Estimates, from a fitted model

# ML-estimated Poisson's ratio ν; ML-estimated Debye temperature [K]; ML-estimated thermal conductivity [W m⁻¹ K⁻¹]
Sr2As2Zn is 0.24 270 1.52
Er1 N1 Ti3 is 0.27 380 10.5
Ti2AlC0.2N0.8 is 0.20 720 25.8
Ag2 Al1 Mn1 is 0.34 250 44.9
Al6 P1 is 0.27 460 34.2
V4.9Co3O0.1 is 0.32 450 11.8
Nb0.8758Hf0.0762B2 is 0.20 830 79
CdTiNi2Sb2 is 0.30 300 3.02
Bi1.35Sb0.65Se3 is 0.29 170 0.62
Al1 Zn1 is 0.32 350 142
LiI3C2 is 0.29 140 1.28
Ca3Co2Si3O12 is 0.25 730 6.2
Cr1 Ni8 is 0.30 470 48.0
B6 Ti5 is 0.14 960 63
HfIn2 is 0.28 240 19.9
Cl1 Lu1 Mo1 O4 is 0.32 280 2.86
P4S4I6O27 is 0.27 240 2.27
Cs0.9Rb0.1O1.87 is 0.35 140 0.83
C1 Ni1 Ti2 is 0.28 530 22.3
Cu1 Ge4 O28 Sr7 W4 is 0.30 370 1.92
As0.98Al0.02 is 0.25 260 5.6
Mn2Al0.85Ga0.15B2 is 0.19 640 12.0
Ga2Ir4Zr is 0.33 280 8.2
MgCu2GeTe4 is 0.33 220 2.47
Fe5In is 0.31 350 24.1
GaIr3 is 0.35 260 13.4
Ni1 O3 Pd1 is 0.30 470 11.3
Si3GaCNi is 0.26 510 23.1
Fe1.91Ru0.09B is 0.26 600 19.5
TaC0.497Sn0.497 is 0.30 300 30.8
NbIr0.087C0.783 is 0.26 540 17.3
Mn1.071Ag0.0198Cu0.0002Zn0.009Te is 0.31 190 2.08